Estimates, from a fitted model

For each compound: ML-estimated static relative permittivity; ML-estimated Debye temperature θ_D [K]; ML-estimated Vickers hardness [GPa]; ML-estimated heat conductivity [W m⁻¹ K⁻¹]; ML-estimated forbidden gap [eV]
BaGe2PbO6: 14.8 309 4.99 1.5 3.71
Ga3BTeO9: 9.1 470 8.4 4.3 4.13
Ag2S0.77O0.23: 18.2 154 0.50 0.39 1.09
CsTiEuO4 (#57): 15.0 296 5.9 2.5 3.49
BiNb0.92P0.08Cu0.007V0.006O4.022 (#52): 47.9 323 4.79 1.5 3.10
Ba2Gd0.0144InLa0.0216NbO6.054: 31.0 449 8.8 3.4 3.73
BiH3: 10.0 147 1.06 4.1 2.29
Ge6O6: 14.2 380 3.52 6.4 1.97
TaGdGeO6: 21.7 441 8.2 3.5 4.64
Pb0.93Mg0.07TiO3: 100 319 4.89 2.3 3.70
RhSmCa3O6: 13.9 462 8.1 1.9 2.46
SnCdLa2O6: 19.3 376 6.5 3.1 3.91
Ca3MoO6: 18.4 505 6.3 2.9 2.94
Sr4TaCrCu2O10: 18.7 392 8.3 2.1 1.88
Pb0.76Cd0.24F2: 24.3 228 1.44 0.8 5.39
Be2La2SiO7: 13.3 536 10.6 3.4 6.50
ZnC6O10P6H12: 3.98 288 2.32 2.3 5.21
SrAl2P4O14: 6.9 607 9.3 2.8 7.44
CuTiO3 (#148): 18.9 493 6.8 3.9 2.41
Cs3Rb2TbF8: 7.3 198 1.05 0.72 8.93
Sr0.8Ba1.2HoNbCe0.018O6.04: 35.8 423 7.1 1.9 3.84
TiHoSbO6 (#62): 19.8 501 8.3 3.6 3.29
TiSeP2O9 (#57): 16.7 435 5.3 2.6 3.50
NbSmSr2O6 (#87): 32.0 421 6.9 2.1 3.92